crystal	space group	case	method	remark	result
a-Co0.49Nb0.23Si0.15P0.13	-	-	ML-r2SCAN	a learned potential made the glass	per-atom formation energy -0.34 eV/atom
In2Cu2O5	P2/c	vacancy-mediated Cu self-diffusion, ion charge: 3, path: the easiest	ML-r²SCAN on a learned potential's paths	-	migration barrier 1.29 eV
cubic LaNi2(110) on top of P-AuBr(001)	-	-	ML-r²SCAN+rVV10 with HSE06 band edges	this method failed a lab check	n-type Schottky barrier height 1.39 eV
Tc dissolved in Au at 850 K	-	-	ML-r2SCAN	-	free energy of grain boundary segregation -0.10 eV
CdIr2Sn2	Immm	(001) face	ML-r2SCAN	-	specific surface energy 1.00 J/m^2
Al10ZnO16	Fmm2	interchange of one Zn atom and one Al atom, charge: 0	ML-r2SCAN	-	antisite pair formation energy (nearby sites) 0.38 eV
non-crystalline Nb0.68Ti0.28Ta0.04O2.36	-	-	ML-r2SCAN	a learned potential made the glass	dielectric constant κ (static) 26.1
antimonene monolayer/iridium(100) interface	-	-	ML-r²SCAN+rVV10	-	rigid work of separation 2.55 J/m^2
BiSb3N6	R3m	-	ML-HSE06+D3	-	estimated band-gap energy 1.59 eV
PdTiO4	C2/m	-	ML-r²SCAN+U+rVV10 and HSE06	-	low-frequency dielectric constant 21.4
orthorhombic indium(I) iodide (001) on top of chalcopyrite CuBS2(101)	-	-	ML-r²SCAN+rVV10 with HSE06 band edges	-	valence-band offset (InI minus CuBS2) 0.34 eV
non-crystalline Fe0.14In0.13Te0.73	-	-	ML-r²SCAN+rVV10	a learned potential made the glass	mass per unit volume 5.73 g/cc